Machine-learning estimates, not calculations

Fm-3m ZrC(100) on Fm-3m ErAs(100) / ML-r2SCAN+rVV10 / work of separation 1.2 J/m²
Pt5Se4 (001) [P2_1/c] on CaWO4 (112) [I4_1/a] / ML-r2SCAN+rVV10 (remark: this method failed a lab check: work of separation) / work of separation 0.5 J/m²
Pm-3m LaAlO3(110) on Cc Cu2SnS3(010) / ML-r2SCAN+rVV10 / work of separation 1.5 J/m²
P63/mmc Ru(0001) on I4/mmm Ba2ZnN2(110) / ML-r2SCAN+rVV10 (remark: this method failed a lab check: work of separation) / work of separation 2.2 J/m²
Cmcm Zr3AlN(010) on P4/nmm TmOI(001) / ML-r2SCAN+rVV10 (remark: this method failed a lab check: work of separation) / work of separation 1.1 J/m²
Hf (10-11) [P6_3/mmc] on CuTe (001) [Pmmn] / ML-r2SCAN+rVV10 / work of separation 2.1 J/m²
ThIr5 (0001) [P6/mmm] on LaBr3 (10-10) [P6_3/m] / ML-r2SCAN+rVV10 (remark: this method failed a lab check: work of separation) / work of separation 0.8 J/m²
Bi2Ir2O7 (110) [Fd-3m] on YRh2 (110) [Fd-3m] / ML-r2SCAN+rVV10 / work of separation 3.2 J/m²
Fm-3m VN(100) on F-43m NiMnSb(100) / ML-r2SCAN+rVV10 / work of separation 3 J/m²
TiAl (001) [P4/mmm] on Ta2Ni (211) [I4/mcm] / ML-r2SCAN+rVV10 / work of separation 4.9 J/m²
Cmcm NiB(110) on R-3m NaYS2(10-14) / ML-r2SCAN+rVV10 (remark: this method failed a lab check: work of separation) / work of separation 1.6 J/m²
Cu15Si4 (100) [I-43d] on ThRh3 (100) [Pm-3m] / ML-r2SCAN+rVV10 / work of separation 4.3 J/m²